Machine-learning estimates, not calculations

Mo on the B site paired with O at a N site in h-BN [P63/mmc] was studied in ML-predicted HSE06, where its binding energy (positive if they attract) (Mo_B(-1) + O_N(+1) → Mo_B–O_N(0)) equals 3.18 eV.
In on Zr's site next to a vacancy of Hf in Hf0.5Zr0.5O2 in hafnia's polar orthorhombic form, with Hf and Zr in alternate (001) planes was studied in ML-predicted HSE06, where its binding energy, neutral complex from neutral partners equals 0.82 eV.